Estimated by a model fitted to DFT

crystal  method  remark  result
Bi2O2S(110) [Pnnm] grown on KPrO2(0001) [R-3m]  surrogate r²SCAN+rVV10  -  work of interfacial separation 0.81 J/m²
Ir(111) [Fm-3m] grown on Zr5Ge3(0001) [P6_3/mcm]  surrogate r²SCAN+rVV10  -  work of interfacial separation 4.22 J/m²
Au(111) deposited on Mo2C(111)  surrogate r²SCAN+rVV10  this method has passed no lab check, and failed one on pairs that react  work of separation (WoS) 2.79 J/m²
Ce(001) deposited on polar orthorhombic hafnia-structured ZrO2(210)  surrogate r²SCAN+rVV10  this method failed a lab check: a work of adhesion's change between two substrates  work of separation (WoS) 1.95 J/m²
CaF2(110) [Fm-3m] grown on Sc2Se3(001) [Fddd]  surrogate r²SCAN+rVV10  -  work of interfacial separation 0.84 J/m²
AgMg(110) deposited on Pd-terminated PdCoO2(0001)  surrogate r²SCAN+rVV10  this method has passed no lab check, and failed one on pairs that react  work of separation (WoS) 3.82 J/m²
LuIr2(111) [Fd-3m] grown on Nb6C5(11-1) [C2/m]  surrogate r²SCAN+rVV10  -  work of interfacial separation 4.03 J/m²
SnO2(110) [P4_2/mnm] grown on Ag3PS4(100) [Pmn2_1]  surrogate r²SCAN+rVV10  -  work of interfacial separation 0.85 J/m²